Estimates for ideal, clean interfaces

formula & theory & work of separation [J/m²] \\
\hline
Fd-3m LaPt2(110) on Fm-3m YP(100) & surrogate r2SCAN+rVV10 & 2.11 \\
CaZn$_2$P$_2$(10-11) (P-3m1) covered by BaTiO$_3$(100) (P4mm) & surrogate r2SCAN+rVV10 & 1.19 \\
Ba$_2$CaWO$_6$(112) (I4/m) covered by ScAlN$_2$(010) (Pmc2$_1$) [wurtzite (10-10)] & surrogate r2SCAN+rVV10 & 1.95 \\
Fddd TiSi2(111) on P63/mmc Sm(0001) & surrogate r2SCAN+rVV10 & 2.67 \\